{"compound": "Zn0.4375Cd0.5625Se/Cd0.6875Mg0.3125S0.875Se0.125 on InP(001)", "method": "ML-HSE06+SOC", "remark": "this method failed a lab check", "conduction band offset of the second layer with respect to the first layer [eV]": 0.18}
{"compound": "CdTe/Hg0.5Cd0.5S0.125Te0.875 on MgSe0.125Te0.875(110)", "method": "ML-HSE06+SOC", "remark": "this method failed a lab check", "conduction band offset of the second layer with respect to the first layer [eV]": -0.77}
{"compound": "MgS0.625Te0.375/In0.25Al0.75As0.625Sb0.375 on GaSb(110)", "method": "ML-HSE06+SOC", "remark": "this method failed a lab check", "conduction band offset of the second layer with respect to the first layer [eV]": -0.20}
{"compound": "GaAs0.5Sb0.5/InAs0.6875P0.3125 on InAs0.9375P0.0625(001)", "method": "ML-HSE06+SOC", "remark": "this method failed a lab check", "conduction band offset of the second layer with respect to the first layer [eV]": -0.32}
{"compound": "GaAs0.5P0.5/Al0.1875Ga0.8125P on GaAs(110)", "method": "ML-HSE06+SOC", "remark": "this method failed a lab check", "conduction band offset of the second layer with respect to the first layer [eV]": -0.07}
{"compound": "In0.8125Ga0.1875As/Zn0.5Cd0.5Se0.375Te0.625 on GaSb(110)", "method": "ML-HSE06+SOC", "remark": "this method failed a lab check", "conduction band offset of the second layer with respect to the first layer [eV]": 0.94}
{"compound": "Si0.09375Ge0.90625/ZnSe on GaAs(001)", "method": "ML-HSE06+SOC", "remark": "this method failed a lab check", "conduction band offset of the second layer with respect to the first layer [eV]": 0.04}
{"compound": "In0.0625Al0.6875Ga0.25N/In0.0625Al0.75Ga0.1875N on AlN(10−10)", "method": "ML-HSE06+SOC", "remark": "this method failed a lab check", "conduction band offset of the second layer with respect to the first layer [eV]": 0.08}
{"compound": "CdS0.0625Se0.9375/In0.9375Ga0.0625As0.9375Sb0.0625 on ZnTe(110)", "method": "ML-HSE06+SOC", "remark": "this method failed a lab check", "conduction band offset of the second layer with respect to the first layer [eV]": -0.28}
{"compound": "Si0.09375Ge0.90625/Si on Si0.78125Ge0.21875(001)", "method": "ML-HSE06+SOC", "remark": "this method failed a lab check", "conduction band offset of the second layer with respect to the first layer [eV]": -0.48}
{"compound": "InP0.5625Sb0.4375/AlSb on InP(001)", "method": "ML-HSE06+SOC", "remark": "this method failed a lab check", "conduction band offset of the second layer with respect to the first layer [eV]": 0.54}
{"compound": "Zn0.25Mg0.75S/InAs on Zn0.6875Cd0.3125S(001)", "method": "ML-HSE06+SOC", "remark": "this method failed a lab check", "conduction band offset of the second layer with respect to the first layer [eV]": -1.10}
{"compound": "AlAs/In0.6875Ga0.3125P0.5625Sb0.4375 on InP(110)", "method": "ML-HSE06+SOC", "remark": "this method failed a lab check", "conduction band offset of the second layer with respect to the first layer [eV]": -0.26}
{"compound": "In0.3125Ga0.6875As/Al0.125Ga0.875As on InAs(001)", "method": "ML-HSE06+SOC", "remark": "this method failed a lab check", "conduction band offset of the second layer with respect to the first layer [eV]": 0.24}
{"compound": "In0.625Ga0.375As0.8125P0.1875/In0.125Ga0.875Sb on GaSb(001)", "method": "ML-HSE06+SOC", "remark": "this method failed a lab check", "conduction band offset of the second layer with respect to the first layer [eV]": 0.70}
{"compound": "InAs0.375P0.625/In0.0625Ga0.9375As0.6875Sb0.3125 on GaAs(001)", "method": "ML-HSE06+SOC", "remark": "this method failed a lab check", "conduction band offset of the second layer with respect to the first layer [eV]": 0.33}